- Y4Si8Ni24Sb2Ir (Cm): ML-r²SCAN elastic tensor component C66 77 GPa
- FrBi(SO₄)₂ (P2₁/c, No. 14): ML-r²SCAN elastic tensor component C66 14 GPa
- SrV2(P2O7)2 (P-1): ML-r2SCAN+U elastic tensor component C66 49 GPa
- Ca₂Rh₂Co (Immm, No. 71): ML-r²SCAN elastic tensor component C66 48 GPa
- Co2CuGa (I4/mmm): ML-r²SCAN elastic tensor component C66 107 GPa
- Ba₅CaTe₆ (C2/m, No. 12): ML-r2SCAN+rVV10 elastic tensor component C66 19 GPa
- Co₉Al₃N (P4/mmm, No. 123): ML-r²SCAN elastic tensor component C66 96 GPa
- Na₃ZnHP₂O₈ (P1̄, No. 2): ML-r²SCAN elastic tensor component C66 27 GPa
- Zr6NP2 (C2/m): ML-r²SCAN elastic tensor component C66 95 GPa
- Cu₃Mg₂GeO₆ (C2/m, No. 12): ML-r2SCAN+U elastic tensor component C66 69 GPa
- BaLa2Se4 (I-42d): ML-r2SCAN+rVV10 and r2SCAN elastic tensor component C66 26 GPa
- PbCuAsS₃ (Pmn2₁, No. 31): ML-r²SCAN elastic tensor component C66 18 GPa
- MgYAu2Sc4 (Amm2): ML-r²SCAN elastic tensor component C66 44 GPa
- Ca₃RhN₃ (P4̄, No. 81): ML-r²SCAN elastic tensor component C66 43 GPa
- Ag2CSnS4 (I-42m): ML-r²SCAN elastic tensor component C66 17 GPa
- PdTe(PTe₄) (C2/c, No. 15): ML-r²SCAN elastic tensor component C66 14 GPa
- Ba₄In₂O (P2₁/m, No. 11): ML-r²SCAN elastic tensor component C66 9 GPa
- Na₂HfZr₄TaN₈ (P2/m, No. 10): ML-r²SCAN elastic tensor component C66 156 GPa
- Al₇Zn₈Cu₄₂NiPd₆ (P4̄2m, No. 111): ML-r²SCAN elastic tensor component C66 65 GPa
- Zr₂CuGa₃ (Cm, No. 8): ML-r²SCAN elastic tensor component C66 91 GPa
- LiFe3Mg2 (Cmmm): ML-r²SCAN elastic tensor component C66 37 GPa
- Pd₅ZnAl₆ (Immm, No. 71): ML-r²SCAN elastic tensor component C66 84 GPa
- Ta₂TiCoPt₂Zn₂ (P4̄m2, No. 115): ML-r²SCAN elastic tensor component C66 26 GPa
- HfPdSi (Pnma): ML-r²SCAN elastic tensor component C66 126 GPa
- Ca2Si9B36N (Cm): ML-r²SCAN elastic tensor component C66 138 GPa
- ScPd2Ga2 (I4/mmm): ML-r²SCAN elastic tensor component C66 59 GPa
- Pd₉Y₂Ga (P4/mmm, No. 123): ML-r²SCAN elastic tensor component C66 68 GPa
- ZnAsS (Pmn2₁, No. 31): ML-r²SCAN elastic tensor component C66 25 GPa
- Ba₃AlS₄Cl (Pnma, No. 62): ML-r2SCAN+rVV10 elastic tensor component C66 23 GPa
- BaCaLa2Rh (P4/mmm): ML-r²SCAN elastic tensor component C66 16 GPa
- HfZrAs₄Pd₂ (P4/nmm, No. 129): ML-r²SCAN elastic tensor component C66 60 GPa
- SbSBr (Pnma): ML-r2SCAN+rVV10 elastic tensor component C66 16 GPa